Values estimated by a neural network for materials that may not exist (not calculations).

compound  symmetry  method  predicted bandgap [eV]
Sr2GdMoO5N  Cmc21  ML-HSE06  4.04
C8H8BrNO6  #2  ML-HSE06  3.64
Ga5As9P6O45  #82  ML-HSE06  4.77
PbPTeO6  #149  ML-HSE06  0.35
Cs2YbF5  #12  ML-HSE06  6.27
CdMnMo2O7  #5  ML-HSE06  2.02
Zr4Al3Sb2As3Os3  #215  ML-HSE06  0.61
Rb2Zn3H8  Pc  ML-HSE06  4.74
NaAg16Ca6RuSi8O32  C2  ML-HSE06  1.80
V2O3(OH)2  #160  ML-HSE06  2.54
Fr2S2O7  #2  ML-HSE06  6.76
ordered WTe0.5Se1.5  #156  ML-HSE06  1.19